RbLaS2 (space group No. 166) by ML-r²SCAN+rVV10 shifted to the HSE06 gap -> direct absorption onset at α = 1 μm⁻¹ 3.76 eV
Mg3In6SeS12 (space group Fmmm) by ML-r²SCAN+rVV10 shifted to the HSE06 gap -> direct absorption onset at α = 1 μm⁻¹ 2.14 eV
cubic KSb (space group P$\bar{4}$3m) by ML-r²SCAN shifted to the HSE06 gap -> direct absorption onset at α = 1 μm⁻¹ 1.40 eV
LiTlGa2Cl8 (space group R-3) by ML-r²SCAN+rVV10 shifted to the HSE06 gap -> direct absorption onset at α = 1 μm⁻¹ 5.94 eV
monoclinic BaMgVF$_{6}$ (space group Cc) by ML-r²SCAN+U shifted to the HSE06 gap -> direct absorption onset at α = 1 μm⁻¹ 5.40 eV
triclinic Cs$_{2}$HgTcCl$_{8}$ (space group P$\bar{1}$) by ML-r²SCAN+rVV10 shifted to the HSE06 gap -> direct absorption onset at α = 1 μm⁻¹ 3.08 eV
monoclinic C$_{10}$H$_{17}$P$_{3}$O$_{5}$ (space group Pm) by ML-r²SCAN+rVV10 shifted to the HSE06 gap -> direct absorption onset at α = 1 μm⁻¹ 6.20 eV
C5H3Cl2N (space group I-4) by ML-r²SCAN+rVV10 shifted to the HSE06 gap -> direct absorption onset at α = 1 μm⁻¹ 4.81 eV
monoclinic K$_{3}$ScBr$_{6}$ (space group P2$_{1}$/c) by ML-r²SCAN+rVV10 shifted to the HSE06 gap -> direct absorption onset at α = 1 μm⁻¹ 4.87 eV
monoclinic Li$_{12}$H$_{19}$PO$_{7}$ (space group P2$_{1}$) by ML-r²SCAN+rVV10 shifted to the HSE06 gap -> direct absorption onset at α = 1 μm⁻¹ 4.33 eV
Cu6O11 (space group P-1) by ML-r²SCAN+U shifted to the HSE06 gap -> direct absorption onset at α = 1 μm⁻¹ 1.46 eV
Ra2BaBi2 (space group Pm) by ML-r²SCAN shifted to the HSE06 gap + SOC -> direct absorption onset at α = 1 μm⁻¹ 0.64 eV
monoclinic CsBSe$_{2}$O$_{8}$ (space group P2/c) by ML-r²SCAN shifted to the HSE06 gap -> direct absorption onset at α = 1 μm⁻¹ 6.20 eV
trigonal RbKIrF$_{6}$ (space group P312) by ML-r²SCAN shifted to the HSE06 gap -> direct absorption onset at α = 1 μm⁻¹ 3.35 eV
rhombohedral FrNa$_{4}$Re$_{3}$F$_{20}$ (space group R$\bar{3}$m) by ML-r²SCAN shifted to the HSE06 gap -> direct absorption onset at α = 1 μm⁻¹ 2.04 eV
RbK2Au3As2 (space group No. 9) by ML-r²SCAN shifted to the HSE06 gap + SOC -> direct absorption onset at α = 1 μm⁻¹ 1.44 eV